| formula | space group | functional | remark | top optical phonon [cm⁻¹] |
|---|---|---|---|---|
| LaSi | Pnma | ML-r2SCAN meta-GGA | without LO-TO splitting | 308 |
| RaZn₃Ni₇Pb₃O₂₀ | P2₁ | ML-r2SCAN+U | without LO-TO splitting | 664 |
| NaTlTe | P4/nmm | ML-r2SCAN+rVV10 | without LO-TO splitting | 154 |
| KNbS₂ | P6₃/mmc | ML-r2SCAN meta-GGA | without LO-TO splitting | 415 |
| LiBiF₆ | Pmm2 | ML-r2SCAN meta-GGA | without LO-TO splitting | 593 |
| Na₂BaGeO₄ | P6₃cm | ML-r2SCAN meta-GGA | without LO-TO splitting | 777 |
| Y2SiSe | Cmcm | ML-r2SCAN+rVV10 | without LO-TO splitting | 317 |
| CsBaBO₃ | R-3c | ML-r2SCAN meta-GGA | without LO-TO splitting | 1236 |
| ErMoF₆ | P312 | ML-r2SCAN+U | without LO-TO splitting | 600 |
| CsRb2Na2Cu3Ag4O6 | I4/mmm | ML-r2SCANh | without LO-TO splitting | 676 |
| Ga₂AlTaO₆ | P2₁ | ML-r2SCAN+U | without LO-TO splitting | 869 |
| Ti₂₅Nb₂Zn₃Sb₁₃ | P-1 | ML-r2SCAN meta-GGA | without LO-TO splitting | 318 |
| Co₂Si | Pnma | ML-r2SCAN meta-GGA | without LO-TO splitting | 419 |
| Be₃PoTe₂ | Imm2 | ML-r2SCAN+rVV10 | without LO-TO splitting | 519 |
| Rb₂PuTe₂I₄ | C2/m | ML-r2SCAN+rVV10 | without LO-TO splitting | 182 |
| BaSr(CO₃)₂ | C2/c | ML-r2SCAN meta-GGA | without LO-TO splitting | 1491 |
| Zn₂CS₄ | I-42m | ML-HSEsol | without LO-TO splitting | 906 |
| Ag2HgSiO4 | I-42m | ML-r2SCAN+rVV10 | without LO-TO splitting | 864 |
| ZnC₂O₂N₂H₆I₂ | P-1 | ML-r2SCAN+rVV10 | without LO-TO splitting | 3683 |
| LaInO₃ | Pnma | ML-r2SCAN+U | without LO-TO splitting | 626 |
| MnTiTe3 | R-3 | ML-r2SCAN meta-GGA | without LO-TO splitting | 230 |
| Rb₂BeSiSe₄ | P-6 | ML-r2SCAN+rVV10 | without LO-TO splitting | 562 |
| Ba2InBiAs | P21/m | ML-r2SCAN+rVV10 | without LO-TO splitting | 204 |
| NaInF4 | P31 | ML-r2SCAN meta-GGA | without LO-TO splitting | 528 |
| HfAl₉V₁₀Ga₁₀Ni | P2₁ | ML-r2SCAN meta-GGA | without LO-TO splitting | 380 |
| Ti5Ge3 | I4/mcm | ML-r2SCAN meta-GGA | without LO-TO splitting | 355 |
| Cs₄Re₂O₉ | C2/c | ML-r2SCAN0 | without LO-TO splitting | 975 |
| Mg₁₄ZnCoO₁₆ | P4/mmm | ML-r2SCAN+U | without LO-TO splitting | 623 |
| Ni₂GeSb | P4/mmm | ML-r2SCAN meta-GGA | without LO-TO splitting | 235 |
| Sr₂BiSbO₆ | R-3 | ML-r2SCAN meta-GGA | without LO-TO splitting | 681 |
| CaSr₂O₃ | Immm | ML-r2SCAN meta-GGA | without LO-TO splitting | 399 |
| ErInO₃ | P6₃cm | ML-r2SCANh | without LO-TO splitting | 658 |